Machine-learning estimates for possibly hypothetical materials (not calculations)

Sr3In2MoO9 [Pnna, no. 52]; ML-DFT-r2SCAN; formation enthalpy -2.52 eV/atom
Al3Cu4RhSe4O4 [P1], (100) surface; ML-DFT-r2SCAN; surface energy per unit area 0.62 J m⁻²
HfMnPt6 [P4/mmm, no. 123], point defect v_{Hf} (q = 0), under hafnium-rich conditions; ML-DFT-r2SCAN; energy of formation 5.43 eV
LiRu7Te [Imm2, no. 44], (132) surface plane; ML-DFT-r2SCAN; vacuum work function 3.79 eV
H32C29O11 [R3m, no. 160], C vacancy (v_{C}) diffusion, ion charge: -1, path: the easiest; ML-r2SCAN+rVV10 on a learned potential's paths; migration energy 1.13 eV
AlP(001) covered by Ti4P3; ML-DFT-r2SCAN; interfacial energy 1.10 J m⁻²
AlAs/In0.125Al0.6875Ga0.1875As0.3125P0.6875 heterostructure on GaAs(001); ML-HSE06 with spin–orbit coupling (remark: this method failed a lab check); valence band offset (first layer relative to the second layer) 0.07 eV
LaPdSn [P-62m], (10-10) surface; ML-DFT-r2SCAN; surface energy per unit area 1.10 J m⁻²
KBaTeF [P2_1/c, no. 14]; ML-r2SCAN+rVV10; conduction-band effective mass 0.62 m0
Pd(111)/Li2O(110) stack; ML-r2SCAN+rVV10 (remark: this method failed a lab check); work of separation W_sep 1.25 J m⁻²
In0.25Al0.1875Ga0.5625N/Al0.8125Ga0.1875N heterostructure on Al0.35Ga0.65N(10−10); ML-HSE06 with spin–orbit coupling (remark: this method failed a lab check); valence band offset (first layer relative to the second layer) 0.75 eV
LaBi2 [P2_1/c, no. 14]; ML-r2SCAN+rVV10; modulus of rigidity (G) 28.9 GPa